Output of a DFT surrogate for real and hypothetical materials (not first-principles results).

Sc₂GaAlC (space group P4/mmm, #123) by ML-DFT (r2SCAN) -> incompressibility 114 GPa